{"compound": "Co(0001) coating on TiAl-terminated Ti3AlC(001)", "method": "ML-r2SCAN+rVV10", "remark": "this method failed a lab check", "work of separation W_sep [J m-2]": 3.7}
{"compound": "CuZn(110) coating on LaScO3(010)", "method": "ML-r2SCAN+rVV10", "remark": "this method failed a lab check", "work of separation W_sep [J m-2]": 1.3}
{"compound": "Os(0001) coating on PtSi(210)", "method": "ML-r2SCAN+rVV10", "remark": "this method failed a lab check", "work of separation W_sep [J m-2]": 3.5}
{"compound": "Zr(0001) coating on MgSiN2(010)", "method": "ML-r2SCAN+rVV10", "remark": "this method failed a lab check", "work of separation W_sep [J m-2]": 2.9}
{"compound": "Ir(001) coating on W2C(111)", "method": "ML-r2SCAN+rVV10", "remark": "this method failed a lab check", "work of separation W_sep [J m-2]": 4.9}
{"compound": "CuPd(110) coating on B-terminated ZrB2(0001)", "method": "ML-r2SCAN+rVV10", "remark": "this method failed a lab check", "work of separation W_sep [J m-2]": 4.4}
{"compound": "Ba(110) coating on CaF2(111)", "method": "ML-r2SCAN+rVV10", "remark": "this method failed a lab check", "work of separation W_sep [J m-2]": 0.3}
{"compound": "Y(0001) coating on B2O3(01−11)", "method": "ML-r2SCAN+rVV10", "remark": "this method failed a lab check", "work of separation W_sep [J m-2]": 1.2}
{"compound": "Rh(111) coating on TaN-terminated Ta2N(11−21)", "method": "ML-r2SCAN+rVV10", "remark": "this method failed a lab check", "work of separation W_sep [J m-2]": 5.1}
{"compound": "In(101) on Ti2N(111) (anti-rutile structure)", "method": "ML-r2SCAN+rVV10", "remark": "this method failed a lab check", "work of separation W_sep [J m-2]": 1.8}
{"compound": "Sn(100) coating on TaB(111)", "method": "ML-r2SCAN+rVV10", "remark": "this method failed a lab check", "work of separation W_sep [J m-2]": 2.3}
{"compound": "Rh(001) coating on Pd2Si(11−21)", "method": "ML-r2SCAN+rVV10", "remark": "this method failed a lab check", "work of separation W_sep [J m-2]": 4.2}
{"compound": "Mo(110) coating on Mo-terminated SrMoO3(001)", "method": "ML-r2SCAN+rVV10", "remark": "this method failed a lab check", "work of separation W_sep [J m-2]": 3.2}
{"compound": "Pt(001) coating on Ti-terminated TiB2(0001)", "method": "ML-r2SCAN+rVV10", "remark": "this method failed a lab check", "work of separation W_sep [J m-2]": 6.4}
{"compound": "Sb(0001) coating on LiYF4(101)", "method": "ML-r2SCAN+rVV10", "remark": "this method failed a lab check", "work of separation W_sep [J m-2]": 0.2}
{"compound": "Ni(111) coating on Ta2Si(112)", "method": "ML-r2SCAN+rVV10", "remark": "this method failed a lab check", "work of separation W_sep [J m-2]": 4.6}
{"compound": "W(110) coating on MoB2(10−14)", "method": "ML-r2SCAN+rVV10", "remark": "this method failed a lab check", "work of separation W_sep [J m-2]": 4.8}
{"compound": "NiAl(110) on Ga2O3(100) (β-gallia structure)", "method": "ML-r2SCAN+rVV10", "remark": "this method failed a lab check", "work of separation W_sep [J m-2]": 0.9}
{"compound": "Ni(001) coating on TiSi(001)", "method": "ML-r2SCAN+rVV10", "remark": "this method failed a lab check", "work of separation W_sep [J m-2]": 4.3}
{"compound": "Na(110) coating on ReO3(110)", "method": "ML-r2SCAN+rVV10", "remark": "this method failed a lab check", "work of separation W_sep [J m-2]": 2.1}
{"compound": "Cu(111) coating on ZrSi(210)", "method": "ML-r2SCAN+rVV10", "remark": "this method failed a lab check", "work of separation W_sep [J m-2]": 2.9}
{"compound": "Ba(110) coating on Y2SiO5(001)", "method": "ML-r2SCAN+rVV10", "remark": "this method failed a lab check", "work of separation W_sep [J m-2]": 1.0}
{"compound": "CuAu(101) coating on TiAl-terminated Ti3AlN(001)", "method": "ML-r2SCAN+rVV10", "remark": "this method failed a lab check", "work of separation W_sep [J m-2]": 3.2}
{"compound": "Pb(111) coating on HfGeO4(001)", "method": "ML-r2SCAN+rVV10", "remark": "this method failed a lab check", "work of separation W_sep [J m-2]": 0.4}
{"compound": "W(110) coating on B-terminated HfB2(0001)", "method": "ML-r2SCAN+rVV10", "remark": "this method failed a lab check", "work of separation W_sep [J m-2]": 6.2}
{"compound": "CoAl(110) coating on WO2(100)", "method": "ML-r2SCAN+rVV10", "remark": "this method failed a lab check", "work of separation W_sep [J m-2]": 2.0}
{"compound": "Ni(111) coating on B-terminated AlB2(10−14)", "method": "ML-r2SCAN+rVV10", "remark": "this method failed a lab check", "work of separation W_sep [J m-2]": 3.8}
{"compound": "RuAl(110) on ZrSi(111) (FeB structure)", "method": "ML-r2SCAN+rVV10", "remark": "this method failed a lab check", "work of separation W_sep [J m-2]": 3.7}
{"compound": "Pd(111) on TaB(111) (CrB structure)", "method": "ML-r2SCAN+rVV10", "remark": "this method failed a lab check", "work of separation W_sep [J m-2]": 4.7}
{"compound": "CoAl(110) coating on La2SiO5(−101)", "method": "ML-r2SCAN+rVV10", "remark": "this method failed a lab check", "work of separation W_sep [J m-2]": 1.1}
{"compound": "Pb(111) coating on ThO2(111)", "method": "ML-r2SCAN+rVV10", "remark": "this method failed a lab check", "work of separation W_sep [J m-2]": 0.5}
{"compound": "Ir(111) coating on TaN-terminated Ta2N(10−11)", "method": "ML-r2SCAN+rVV10", "remark": "this method failed a lab check", "work of separation W_sep [J m-2]": 3.8}